Estimates, from a fitted model

For each compound: ML-estimated highest phonon frequency [cm-1]; ML-estimated bulk modulus [GPa]; ML-estimated elastic modulus E [gigapascals]; ML-estimated thermal conductivity κ [W/(m K)]
Cs2NaY0.97Cr0.03Cl6 284, 20.7, 28.7, 0.80
TlBrO3 742, 26.1, 34.6, 1.06
Sm3RuC 436, 76, 88, 1.79
TbCuBi2 156, 68, 65, 22.6
AlMnO3 [P63cm] 775, 199, 253, 7.6
Al0.57Y0.43N [P63mc] 778, 153, 214, 6.5
Eu3WO5 534, 126, 154, 2.60
YAl3Bi4O12 801, 105, 139, 1.62
La5Zr2C7 851, 98, 135, 6.2
Na4CdP2 [R-3m] 339, 26.2, 33.6, 2.14
Sr2CaOsO6 768, 138, 134, 2.58
Hg2IS6 447, 22.0, 28.9, 0.82
Cu2SiO4 955, 96, 143, 5.4
CeAuP2 301, 95, 119, 4.04
ErCu3S4 354, 81, 71, 7.0
Sr2Zn3(AsO4)2(MoO3)2 [P21/c] 944, 51, 63, 1.32